compound	symmetry	method	width of the photon-energy range with hyperbolic dispersion [eV]
CaBe2Si	Pmmn, no. 59	ML-DFT (r2SCAN)	0.171